Learned estimates of DFT results for possibly hypothetical materials (not first-principles results)

In2O3-SiO2-Al2O3 glass (molar ratio 78.9:16.5:4.6) | ML-r2SCAN+rVV10 (remark: a learned potential made the glass) | density: 6.36 g cm⁻³
amorphous As22Si2Se73S3 | ML-r2SCAN+rVV10 (remark: a learned potential made the glass) | density: 4.20 g cm⁻³
SnO2-ZnO-Ga2O3 glass (molar ratio 46.5:45.4:8.1) | ML-r2SCAN+rVV10 (remark: a learned potential made the glass) | density: 6.12 g cm⁻³
SnO2-ZnO-In2O3 glass (33 mol% ZnO and 13.6 mol% In2O3, balance SnO2) | ML-r2SCAN+rVV10 (remark: a learned potential made the glass) | density: 6.49 g cm⁻³